Estimates, from a fitted model

For each compound: ML-estimated melting point [kelvin]; ML-estimated incompressibility [GPa]
Na3TbCl6 (Fm-3m) is 880, 21
H6WCl6O20 is 330, 14
K2ReTeI10 is 570, 11
F2 is 78, 4.0
Cs3LaF6 is 1200, 26
FeBiCl6 is 590, 17
Ni2As is 1300, 170
Mg0.7Ca0.3F2 is 1400, 90
CeO is 2900, 130
NaN0.98W0.02H2 is 490, 16
EuGe2 is 1300, 54
Cu2Ti is 1300, 130
Au2Sn is 850, 110
H6WN4 is 590, 24
SrMgTeO is 1600, 55
Cd2BiSbO6 is 1500, 130
Li7O2 is 910, 34
Si3Mo3Rh is 2000, 230
SrBi3Cl11 is 640, 24
InSn2AsS5 is 930, 30
CNF is 190, 5.9
rhombohedral BaGa2SnS6 (No. 146) is 1300, 38
Pm2ZnS4 is 1700, 67
Sm3Li2ReGeO11 is 1600, 120
NiMo3Se7 is 1400, 66
Mg2Te (Fddd) is 1300, 37
RbSCAs is 620, 14
Na6FeO4 is 1200, 54
Na8ZrO6 is 1500, 61
LaSmO3 is 2500, 140
CaGa2O8Ti2 (P-1) is 1600, 90
P3Se4 is 590, 15